A fitted model's guesses for materials that may not exist:

compound, method, remark, mass density [g/cm^3]
amorphous Mg45Ga30In25 oxide, ML-r2SCAN+rVV10, a learned potential made the glass, 4.90
a-Ta0.88Ba0.06Hf0.06O2.38, ML-r2SCAN+rVV10, a learned potential made the glass, 7.53
a-Si0.54Al0.28B0.18O1.77, ML-r2SCAN+rVV10, a learned potential made the glass, 2.28
a-Si0.53B0.39Ti0.08O1.805, ML-r2SCAN+rVV10, a learned potential made the glass, 2.16